Estimates from a network trained on simulations for materials that may not exist (not simulated directly).

1. C14H14ClN3O2 (Cmcm): ML-r2SCAN+rVV10 estimated minimum direct band gap 2.62 eV
2. LaAg5Cl8 (I-4m2): ML-hybrid DFT (HSE06) estimated minimum direct band gap 3.68 eV
3. Mg3ScN3 (R-3m): ML-DFT (r2SCAN) estimated minimum direct band gap 1.91 eV
4. Na3In2GaO6 (C2/m): ML-hybrid DFT (HSE06) estimated minimum direct band gap 4.06 eV
5. RbK2PaF8 (Cmc21): ML-hybrid DFT (HSE06) estimated minimum direct band gap 6.45 eV
6. Rb2PaI2Cl4 (I4/mmm): ML-r2SCAN+rVV10 estimated minimum direct band gap 1.21 eV
7. Na3FeCoV3O12 (Ia-3): ML-hybrid DFT (HSE06) estimated minimum direct band gap 3.42 eV
8. Ba2H2S (P-3m1): ML-hybrid DFT (HSE06) estimated minimum direct band gap 3.41 eV
9. BaSrAuAs (F-43m): ML-r2SCAN+rVV10 estimated minimum direct band gap 1.00 eV
10. Ni3Fe2O6 (Im-3m): ML-r2SCAN+U estimated minimum direct band gap 2.25 eV
11. BiSnNbO6 (P-1): ML-hybrid DFT (HSE06) estimated minimum direct band gap 3.62 eV
12. Ba3Ge4Se (P6_3mc): ML-DFT-PBEsol estimated minimum direct band gap 0.76 eV
13. TiAuGa (R3m): ML-DFT (r2SCAN) estimated minimum direct band gap 0.61 eV
14. Li4OBrCl (P-1): ML-hybrid DFT (HSE06) estimated minimum direct band gap 5.78 eV
15. CuAgS (Cmcm): ML-hybrid DFT (HSE06) estimated minimum direct band gap 1.35 eV
16. YPO2Te2 (P-1): ML-hybrid DFT (HSE06) estimated minimum direct band gap 1.21 eV
17. Sc3Mn2Nb3O14 (P2_1/c): ML-hybrid DFT (HSE06) estimated minimum direct band gap 3.05 eV
18. Ag2NdAlO4 (I-42m): ML-hybrid DFT (HSE06) (remark: 4f levels left out) estimated minimum direct band gap 2.59 eV
19. CrN6F18Cl7 (C2/m): ML-hybrid DFT (HSE06) estimated minimum direct band gap 1.94 eV
20. NaBiTiO4 (P21/c): ML-hybrid DFT (HSE06) estimated minimum direct band gap 4.21 eV
21. Li2CrV(W2O7)2 (P1): ML-hybrid DFT (HSE06) estimated minimum direct band gap 1.56 eV
22. Ag3OsF8 (C2): ML-hybrid DFT (HSE06) estimated minimum direct band gap 2.48 eV
23. LaGd3Cu10O10 (P-1): ML-DFT (r2SCAN) estimated minimum direct band gap 1.25 eV
24. mercury gallium selenide (I-4): ML-hybrid DFT (HSE06) estimated minimum direct band gap 1.90 eV